Surrogate-model predictions

formula & functional & remark & work of separation [J/m²] \\
\hline
CaZnF$_4$ (101)/InGaN$_2$ (100) [wurtzite (11-20)] junction & ML-estimated r2SCAN+rVV10 & - & 1.37 \\
TiGe$_2$ (010)/Cu$_3$Al (001) junction & ML-estimated r2SCAN+rVV10 & - & 2.27 \\
YB$_{12}$ (110)/Pd (111) junction & ML-estimated r2SCAN+rVV10 & - & 4.03 \\
Fe$_3$O$_4$ (110)/Ag (100) junction & ML-estimated r2SCAN+rVV10 & - & 1.02 \\
Fm-3m Ag(110) on Fm-3m Rh(110) & ML-estimated r2SCAN+rVV10 & - & 2.93 \\
K$_2$Pt (111)/hexagonal MoS$_2$ (0001) junction & ML-estimated r2SCAN+rVV10 & - & 0.39 \\
Na (110)/Mo-terminated Mo$_2$B (001) & ML-estimated r2SCAN+rVV10 & this method has passed no lab check, and failed one on pairs that react & 1.43 \\
P-6m2 NbN(10-11) on R-3m MoB2(10-14) & ML-estimated r2SCAN+rVV10 & - & 4.29 \\
Rh (111)/YF$_3$ (111) & ML-estimated r2SCAN+rVV10 & this method failed a lab check: a work of adhesion's change between two substrates & 0.68 \\
RuAl(110) on GaPO4(01−12) (berlinite structure) & ML-estimated r2SCAN+rVV10 & this method failed a lab check: a work of adhesion's change between two substrates & 1.4 \\
NbFeSb (100)/BaZrO$_3$ (100) junction & ML-estimated r2SCAN+rVV10 & - & 1.54 \\
Pmmn Ag3Sn(001) on P213 CoSi(100) & ML-estimated r2SCAN+rVV10 & - & 2.02 \\
Nb$_5$Si$_3$ (100)/Pd$_4$S (001) junction & ML-estimated r2SCAN+rVV10 & - & 4.91 \\
YH$_2$ (111)/Nb$_3$Ge (111) junction & ML-estimated r2SCAN+rVV10 & - & 2.33 \\
CuAu (101)/Mg$_3$NF$_3$ (100) junction & ML-estimated r2SCAN+rVV10 & this method failed a lab check: work of separation & 1.09 \\
Y (0001)/RuSi (110) & ML-estimated r2SCAN+rVV10 & this method has passed no lab check, and failed one on pairs that react & 3.12 \\
Mo (110)/CuAu (101) junction & ML-estimated r2SCAN+rVV10 & - & 3.61 \\
NiMnSb (110)/HfH$_2$ (101) junction & ML-estimated r2SCAN+rVV10 & - & 2.12 \\
Im-3m Fe(100) on P63/mmc Ti2GaN(0001) & ML-estimated r2SCAN+rVV10 & - & 4.62 \\
Fm-3m Au(110) on P6/mmm LaZn5(11-21) & ML-estimated r2SCAN+rVV10 & - & 2.87 \\
Re (0001)/CsHgF$_3$ (110) junction & ML-estimated r2SCAN+rVV10 & this method failed a lab check: work of separation & 1.61 \\
C2/m CuAl(11-2) on R-3m Sr3P2O8(01-15) & ML-estimated r2SCAN+rVV10 & this method failed a lab check: work of separation & 1.08 \\
Fd-3m LiGa(100) on Fm-3m Ac(110) & ML-estimated r2SCAN+rVV10 & - & 1.53 \\
Sc (0001)/ScN (001) & ML-estimated r2SCAN+rVV10 & this method failed its lab check & 1.96 \\